Estimated by a model fitted to DFT

| Formula | Space group | System | Theory | Result |
|---|---|---|---|---|
| Si | - | palladium substitutional adjacent to a vanadium interstitial defect | ML-HSE06 | binding energy (positive if they attract) (Pd_Si(0) + vanadium_i(+1) → Pd_Si–vanadium_i(+1)) 1.26 eV |
| HfZrO4 | Pc | nearest-neighbour pair of a single B atom replacing Hf and the Li_i defect, an ordered alloy | estimated HSE06 | complex binding energy for total charge +1 1.08 eV |
| bulk hexagonal BN | - | nearest-neighbor pair of a V_B vacancy and W at a B site | estimated HSE06 | binding energy (positive if they attract) (W_B(0) + v_B(-1) → W_B–v_B(-1)) 4.2 eV |
| ceria (CeO2) | - | complex of zinc at a cerium site and a Co_i interstitial | ML-estimated HSE06 | complex binding energy, Zn_Ce(0) + Co_i(+3) → Zn_Ce–Co_i(+3) 1.7 eV |